{"compound": "VRu4Ir4", "space_group": "I4/mmm", "method": "ML-DFT (r2SCAN)", "formation enthalpy [eV per atom]": -0.16}